Learned estimates of DFT results for real and hypothetical materials (not first-principles results)

Co74Ta9Cr7P10 glass | ML-r²SCAN (remark: a learned potential made the glass) | mean bond length 2.55 Å
Si9C60O8H23 glass (mass density 2.670 g cm⁻³) | ML-r2SCAN+rVV10 (remark: a learned potential made the glass) | mean bond length 1.57 Å
amorphous Zr70Al17Ti13 oxide | ML-r2SCAN+rVV10 (remark: a learned potential made the glass) | mean bond length 2.07 Å
Si48C37H15 glass (at.%, mass density 2.130 g cm⁻³) | ML-r2SCAN+rVV10 (remark: a learned potential made the glass) | mean bond length 1.96 Å
Nb29Zr18B53 glass | ML-r²SCAN (remark: a learned potential made the glass) | mean bond length 2.58 Å
(TiO2)0.373(GeO2)0.271(Ta2O5)0.13(SiO2)0.226 glass | ML-r2SCAN+rVV10 (remark: a learned potential made the glass) | mean bond length 1.82 Å
(TiO2)0.531(La2O3)0.235(HfO2)0.235 glass | ML-r2SCAN+rVV10 (remark: a learned potential made the glass) | mean bond length 2.22 Å
amorphous Si48Al22B16Ca14 oxide | ML-r2SCAN+rVV10 (remark: a learned potential made the glass) | mean bond length 1.79 Å
Fe61C39 glass (mass density 2.372 g cm⁻³) | ML-r2SCAN+rVV10 (remark: a learned potential made the glass) | mean bond length 2.12 Å
La0.65Zr0.35O1.137N0.359 glass | ML-r2SCAN+rVV10 (remark: a learned potential made the glass) | mean bond length 2.37 Å
(SiO2)0.773(Al2O3)0.147(B2O3)0.08 glass | ML-r2SCAN+rVV10 (remark: a learned potential made the glass) | mean bond length 1.63 Å
amorphous Cr46Al38Si16 oxide | ML-r2SCAN+rVV10 (remark: a learned potential made the glass) | mean bond length 1.80 Å
amorphous Si46C33H9As12 at 2.369 g/cm³ | ML-r2SCAN+rVV10 (remark: a learned potential made the glass) | mean bond length 2.04 Å
Ga36Se44S20 glass | ML-r2SCAN+rVV10 (remark: a learned potential made the glass) | mean bond length 2.39 Å
amorphous Al59Zr33Y8 oxide | ML-r2SCAN+rVV10 (remark: a learned potential made the glass) | mean bond length 1.99 Å
(ZnO)0.723(BaO)0.23(Ga2O3)0.047 glass | ML-r2SCAN+rVV10 (remark: a learned potential made the glass) | mean bond length 2.21 Å
(In2O3)0.258(ZrO2)0.39(SnO2)0.352 glass | ML-r2SCAN+rVV10 (remark: a learned potential made the glass) | mean bond length 2.13 Å
amorphous Hf76Si20Al4 oxide | ML-r2SCAN+rVV10 (remark: a learned potential made the glass) | mean bond length 2.03 Å
Co61La15B24 glass | ML-r²SCAN (remark: a learned potential made the glass) | mean bond length 2.59 Å
amorphous Mo64Bi24La12 oxide | ML-r2SCAN+rVV10 (remark: a learned potential made the glass) | mean bond length 2.10 Å
amorphous Sn77W12In11 oxide | ML-r2SCAN+rVV10 (remark: a learned potential made the glass) | mean bond length 2.05 Å
(Al2O3)0.491(B2O3)0.263(MgO)0.246 glass | ML-r2SCAN+rVV10 (remark: a learned potential made the glass) | mean bond length 1.74 Å
(SiO2)0.75(HfO2)0.25 glass | ML-r2SCAN+rVV10 (remark: a learned potential made the glass) | mean bond length 1.76 Å
Hf0.57Al0.23Zr0.13La0.07O0.758N0.728 glass | ML-r2SCAN+rVV10 (remark: a learned potential made the glass) | mean bond length 2.12 Å
Co53Si17B30 glass | ML-r²SCAN (remark: a learned potential made the glass) | mean bond length 2.33 Å
Si0.85Ba0.15O1.392N0.306 glass | ML-r2SCAN+rVV10 (remark: a learned potential made the glass) | mean bond length 1.95 Å
a-HfZrAlSiON (26.86 at.% Hf, 4.53 at.% Zr, 2.79 at.% Al, 0.7 at.% Si, 58.6 at.% O and 6.51 at.% N) | ML-r2SCAN+rVV10 (remark: a learned potential made the glass) | mean bond length 2.09 Å
Ge22Sb24Te27Se27 glass | ML-r2SCAN+rVV10 (remark: a learned potential made the glass) | mean bond length 2.68 Å
(TeO2)0.753(HfO2)0.172(Nb2O5)0.075 glass | ML-r2SCAN+rVV10 (remark: a learned potential made the glass) | mean bond length 1.99 Å
(SnO2)0.7(ZnO)0.21(GeO2)0.09 glass | ML-r2SCAN+rVV10 (remark: a learned potential made the glass) | mean bond length 2.04 Å
amorphous Ta31Nb30Zr28Pt11 oxide | ML-r2SCAN+rVV10 (remark: a learned potential made the glass) | mean bond length 2.03 Å
Ge17Se29S54 glass | ML-r2SCAN+rVV10 (remark: a learned potential made the glass) | mean bond length 2.24 Å